These calculated values have been blurred a little, so none is exact

With approximate HSE06, we obtain for the F_O-Y_Hf pair in HfO2 (Pca21) (remark: the host may rearrange around Y_Hf(+1)) a binding energy at E_F = the host's own trapped hole's level of -0.01 eV.